Machine-learning estimates, not calculations

orthorhombic perovskite SrNbO3(010)/hexagonal MoP(10-10) by ML-estimated r2SCAN+rVV10 -> work of separation W_sep 2.02 J/m^2
tetragonal TaO2(100)/tetragonal Mo5Ge3(110) by ML-estimated r2SCAN+rVV10 -> work of separation W_sep 1.83 J/m^2
hexagonal AuSn(0001)/tetragonal Ti2N(110) by ML-estimated r2SCAN+rVV10 -> work of separation W_sep 3.67 J/m^2
Pb(111) in contact with Al2O3(100) (β-gallia structure) by ML-estimated r2SCAN+rVV10 (remark: this method failed a lab check: a work of adhesion's change between two substrates) -> work of separation W_sep 0.4 J/m^2
orthorhombic perovskite YScO3(001)/cubic VFeSb(110) by ML-estimated r2SCAN+rVV10 -> work of separation W_sep 2.36 J/m^2
Al3Sc(111) in contact with V-terminated V2AlC(0001) (211 MAX structure) by ML-estimated r2SCAN+rVV10 (remark: this method has passed no lab check, and failed one on pairs that react) -> work of separation W_sep 3.92 J/m^2
Ta(110) in contact with Li2SiO3(100) (lithium metasilicate structure) by ML-estimated r2SCAN+rVV10 (remark: this method failed a lab check: a work of adhesion's change between two substrates) -> work of separation W_sep 0.81 J/m^2
Pm-3m PrMg(100) on Fd-3m Si(100) by ML-estimated r2SCAN+rVV10 (remark: this method failed a lab check: work of separation) -> work of separation W_sep 3.64 J/m^2
orthorhombic Ni2Si(001)/hexagonal Ti3Se4(10-10) by ML-estimated r2SCAN+rVV10 -> work of separation W_sep 2.21 J/m^2
hexagonal LaGa2(10-12)/monoclinic Ni3Sn4(001) by ML-estimated r2SCAN+rVV10 -> work of separation W_sep 1.91 J/m^2
fcc Cu(111)/trigonal Hf2N2S(0001) by ML-estimated r2SCAN+rVV10 (remark: this method failed a lab check: work of separation) -> work of separation W_sep 1.74 J/m^2
β-CdUO4(010)/hexagonal CdS(11-20) by ML-estimated r2SCAN+rVV10 -> work of separation W_sep 0.48 J/m^2
cubic TaN(100)/orthorhombic LaRh(001) by ML-estimated r2SCAN+rVV10 -> work of separation W_sep 1.8 J/m^2
rhombohedral MgAl2Se4(0001)/monoclinic Zn2V2O7(110) by ML-estimated r2SCAN+rVV10 -> work of separation W_sep 0.27 J/m^2
cubic LuMg(110)/cubic SnTe(100) by ML-estimated r2SCAN+rVV10 (remark: this method failed a lab check: work of separation) -> work of separation W_sep 1.76 J/m^2
cubic TmAu(110)/orthorhombic YF3(010) by ML-estimated r2SCAN+rVV10 (remark: this method failed a lab check: work of separation) -> work of separation W_sep 0.88 J/m^2